Q: What does ML-r2SCAN meta-GGA give for Al$_3$Zr$_3$N (Fd$\bar{3}$m, #227)?
A: The solar absorptance at zero transmittance is 46.4 %.

Task: estimate the ML-r2SCAN meta-GGA result for Ni$_{15}$Sc$_9$La$_4$Ca$_2$ (P4/nmm, #129).
Answer: solar absorptance at zero transmittance 41.4 %

Q: What does ML-r2SCAN meta-GGA give for Pd$_4$Hf$_3$P$_4$ (Pm, #6)?
A: The solar absorptance at zero transmittance is 50.5 %.

Q: What does ML-r2SCAN meta-GGA give for InCo$_2$Hf$_2$ (Cmmm, #65)?
A: The solar absorptance at zero transmittance is 44.8 %.

Task: estimate the ML-r2SCAN meta-GGA result for Pr$_2$SiNi$_2$C$_7$N$_2$ (I4/mmm, #139).
Answer: solar absorptance at zero transmittance 58.3 %

Task: estimate the ML-r2SCAN meta-GGA result for Sn$_2$Mn$_9$Ti (P4/mmm, #123).
Answer: solar absorptance at zero transmittance 44.4 %

Q: What does ML-r2SCAN meta-GGA give for CuSc$_3$Ge$_3$ (Cm, #8)?
A: The solar absorptance at zero transmittance is 48.8 %.

Q: What does ML-r2SCAN meta-GGA give for CaTe$_2$ (Cmmm, #65)?
A: The solar absorptance at zero transmittance is 55.1 %.

Q: What does ML-r2SCAN+rVV10 give for ZnGaSb2 (I-42d)?
A: The solar absorptance at zero transmittance is 54.8 %.

Q: What does ML-r2SCAN meta-GGA give for NiAs-type TiS?
A: The solar absorptance at zero transmittance is 41.7 %.

Task: estimate the ML-r2SCAN meta-GGA result for Y6NiPd5 (Cmmm).
Answer: solar absorptance at zero transmittance 39.6 %

Task: estimate the ML-r2SCAN meta-GGA result for AgCuAu (P6$_3$/mmc, #194).
Answer: solar absorptance at zero transmittance 19.8 %

Q: What does ML-r2SCAN+rVV10 give for NbTe$_3$ (Cmcm, #63)?
A: The solar absorptance at zero transmittance is 53.3 %.

Q: What does ML-r2SCAN meta-GGA give for Zr$_4$AuC$_2$Bi (P$\bar{6}$m2, #187)?
A: The solar absorptance at zero transmittance is 42.9 %.

Task: estimate the ML-r2SCAN meta-GGA result for Ir$_2$Ag$_6$ScLa$_8$ (Im$\bar{3}$m, #229).
Answer: solar absorptance at zero transmittance 40.5 %

Q: What does ML-r2SCAN meta-GGA give for LaMgScSn2 (I-4m2)?
A: The solar absorptance at zero transmittance is 50.1 %.